LiBaSb (Pnma) | ML-r2SCANh | static permittivity: 17.9
Y2GeO5 (C2/c) | ML-r²SCAN | static permittivity: 11.1
Gd2O2(O2) (P-3m1) | ML-r2SCANh | static permittivity: 13.1
La2MgWO6 (P-1) | ML-r2SCAN+U and HSE06 | static permittivity: 23.7
SrMnF6 (R-3) | ML-r2SCAN+U and HSE06 | static permittivity: 5.86
Ca2TiWO6 (P21/c) | ML-r2SCAN+U and HSE06 | static permittivity: 30.0
Sr2Ni(PO4)2 (C2/m) | ML-r2SCAN and HSE06 | static permittivity: 7.8
LuMgAl3O7 (P1) | ML-r2SCAN and r2SCAN+rVV10 | static permittivity: 10.0
BaY2TiO6 (P4_2/n) | ML-r2SCANh | static permittivity: 22.3
Mn7BeCd8P8O40 (P-1) | ML-r2SCAN+U and HSE06 | static permittivity: 10.0
GeSi2S6 (P3_2) | ML-r²SCAN | static permittivity: 7.9
SrZnMgF6 (P-31c) | ML-r2SCAN+U and HSE06 | static permittivity: 6.6
SrCa3In2Ni2O11 (P2_1) | ML-r2SCAN+U and HSE06 | static permittivity: 18.8
SrPdF5 (C2/c) | ML-r2SCAN and HSE06 | static permittivity: 6.20
MgAlIO6 (P4_2nm) | ML-PBEsol+U | static permittivity: 10.0
CsNaNpBr6 (P-31c) | ML-r2SCAN and r2SCAN+rVV10 | static permittivity: 5.48
Ba6GaPH2N4O4 (P3m1) | ML-r²SCAN | static permittivity: 18.8
Ca9As4S15 (R3m) | ML-r2SCAN and r2SCAN+rVV10 | static permittivity: 11.5
GaPO4 (P2_1/c) | ML-r²SCAN | static permittivity: 8.0
PbSbTe3 (P2_1/c) | ML-r2SCAN and r2SCAN+rVV10 | static permittivity: 71
CuMnCrO4 (P4_122) | ML-r2SCANh | static permittivity: 15.4
Ge2Se2SO (P1) | ML-r2SCAN and r2SCAN+rVV10 | static permittivity: 7.6
MgZrO3 (R3c) | ML-r2SCAN+U and HSE06 | static permittivity: 17.2
CaYO2Cl (C2/m) | ML-r²SCAN | static permittivity: 10.4